Machine-learning estimates, not calculations

{"compound": "wurtzite BeO", "space_group": "P6_3mc, #186", "system": "Zr substitutional on Be complexed with the Cr interstitial", "method": "surrogate HSE", "complex binding energy ((Zr_Be-Cr_i)[+4] from Zr_Be[+2] + Cr_i[+2], energy released on pairing) [eV]": -2.17}
{"compound": "Si-I", "system": "vacancy complexed with the Fe interstitial", "method": "ML-estimated HSE", "complex binding energy ((V_Si-Fe_i)[+1] from V_Si[0] + Fe_i[+1], energy released on pairing) [eV]": 1.51}
{"compound": "ferroelectric orthorhombic HfO2", "system": "Lu substitutional on Hf complexed with an O monovacancy", "method": "ML-estimated HSE", "complex binding energy ((Lu_Hf-V_O)[+1] from Lu_Hf[-1] + V_O[+2], energy released on pairing) [eV]": 0.72}
{"compound": "c-In2O3", "system": "As substitutional on O complexed with a Hf substitutional on In", "method": "surrogate HSE", "complex binding energy (Fermi level at the host's own trapped hole's level, energy released on pairing) [eV]": -1.52}
{"compound": "zinc-blende InP", "space_group": "F-43m", "system": "As on In's site next to a vacancy of P", "method": "surrogate HSE", "complex binding energy ((As_In-V_P)[0] from As_In[0] + V_P[0], energy released on pairing) [eV]": 1.36}
{"compound": "wurtzite GaN", "space_group": "P63mc", "system": "Mn on Ga's site next to Ni on Ga's site", "method": "ML-predicted HSE", "complex binding energy (p-type limit, EF = Ev, energy released on pairing) [eV]": -0.05}
{"compound": "C", "space_group": "Fd-3m", "system": "I on C's site next to interstitial Na", "method": "estimated HSE", "complex binding energy ((I_C-Na_i)[+3] from I_C[+2] + Na_i[+1], energy released on pairing) [eV]": -1.29}
{"compound": "HfSiO4", "space_group": "I4_1/amd, #141", "system": "Ge substitutional on Si complexed with a N substitutional on O", "method": "ML-HSE", "complex binding energy ((Ge_Si-N_O)[+1] from Ge_Si[0] + N_O[+1], energy released on pairing) [eV]": 0.43}
{"compound": "zircon-type ZrSiO4", "system": "Sr substitutional on Zr complexed with an Y substitutional on Zr", "method": "ML-HSE", "complex binding energy (neutral pair from neutral constituents, energy released on pairing) [eV]": 0.42}
{"compound": "zinc-blende ZnS", "space_group": "F-43m", "system": "C on S's site next to Mn on Zn's site", "method": "ML-HSE", "complex binding energy (EF = Ev + Eg/2, energy released on pairing) [eV]": 0.84}
{"compound": "4H-SiC", "system": "B substitutional on Si complexed with a Te substitutional on C", "method": "estimated HSE", "complex binding energy ((B_Si-Te_C)[+1] from B_Si[-1] + Te_C[+2], energy released on pairing) [eV]": 2.45}
{"compound": "diamond-cubic Ge", "space_group": "Fd-3m, #227", "system": "Co interstitial complexed with the Li interstitial", "method": "ML-estimated HSE", "complex binding energy ((Co_i-Li_i)[0] from Co_i[+1] + Li_i[+1] + 2 e⁻, energy released on pairing) [eV]": 0.02}
{"compound": "beta-Si3N4", "system": "Ca substitutional on Si complexed with a Ti substitutional on Si", "method": "ML-estimated HSE", "complex binding energy ((Ca_Si-Ti_Si)[0] from Ca_Si[0] + Ti_Si[0], energy released on pairing) [eV]": 0.59}
{"compound": "alpha-quartz SiO2", "space_group": "P3_221, #154", "system": "Fe substitutional on Si complexed with a P substitutional on O", "method": "ML-predicted HSE", "complex binding energy (p-type limit, EF = Ev, energy released on pairing) [eV]": 3.24}
{"compound": "zinc-blende GaAs", "system": "Ga-on-As antisite defect complexed with a W substitutional on Ga", "method": "ML-predicted HSE", "complex binding energy ((Ga_As-W_Ga)[0] from Ga_As[-1] + W_Ga[+1], energy released on pairing) [eV]": 1.8}
{"compound": "monoclinic ZrO2", "space_group": "P2_1/c, #14", "system": "Be substitutional on Zr complexed with a Ge substitutional on Zr", "method": "ML-HSE", "complex binding energy ((Be_Zr-Ge_Zr)[-2] from Be_Zr[-2] + Ge_Zr[0], energy released on pairing) [eV]": 0.43}